Surrogate-model predictions

palladium(001) bonded to Si-ended 312 MAX-type titanium silicon carbide (0001); ML-r2SCAN+rVV10 (remark: this method has passed no lab check, and failed one on pairs that react); work of separation 5.12 J/m²
P63/mmc Be(0001) on P-3m1 Ba5Ta4O15(0001); ML-r2SCAN+rVV10 (remark: this method failed a lab check: work of separation); work of separation 0.45 J/m²
Cmcm CaAg(010)/I4/mmm molybdenum disilicide (110) interface; ML-r2SCAN+rVV10; work of separation 2.02 J/m²
Fm3̄m tantalum nitride (100)/P6₃/mmc thulium(0001) interface; ML-r2SCAN+rVV10; work of separation 3.02 J/m²
P4/mbm Hf3Si2(111) on P-3m1 SrMg2As2(0001); ML-r2SCAN+rVV10 (remark: this method failed a lab check: work of separation); work of separation 1.5 J/m²
Re(0001) on CaTiO3(100) (orthorhombic perovskite structure); ML-r2SCAN+rVV10 (remark: this method failed a lab check: a work of adhesion's change between two substrates); work of separation 1.49 J/m²
Pnma iron monoboride (001)/Fm3̄m copper(110) interface; ML-r2SCAN+rVV10; work of separation 2.91 J/m²
Cmce CoGe2(110) on Fm-3m PaAs(100); ML-r2SCAN+rVV10; work of separation 2.67 J/m²
P6₃/mcm Zr₅Si₃(101̄0)/Pnma dinickel silicide (100) interface; ML-r2SCAN+rVV10; work of separation 4.38 J/m²
Pt(001) on LaPO4(001) (monazite structure); ML-r2SCAN+rVV10 (remark: this method failed a lab check: a work of adhesion's change between two substrates); work of separation 0.94 J/m²
P63/mmc V2AlC(0001) on Cmc21 K2Se3(100); ML-r2SCAN+rVV10 (remark: this method failed a lab check: work of separation); work of separation 3.22 J/m²
I4/m Nb5Te4(110) on P-43m Cu3VS4(100); ML-r2SCAN+rVV10 (remark: this method failed a lab check: work of separation); work of separation 0.8 J/m²
Pm3̄m ScPt(111)/F4̄3m aluminum phosphide (100) interface; ML-r2SCAN+rVV10 (remark: this method failed a lab check: work of separation); work of separation 2.33 J/m²
copper(111) bonded to fluorite-type cadmium fluoride (110); ML-r2SCAN+rVV10 (remark: this method failed a lab check: a work of adhesion's change between two substrates); work of separation 1.05 J/m²
I4/mcm Hf2Si(001) on Fm-3m Rh2P(111); ML-r2SCAN+rVV10; work of separation 4.27 J/m²
I4/mmm NbPd3(101) on P42/mnm IrO2(101); ML-r2SCAN+rVV10; work of separation 5.43 J/m²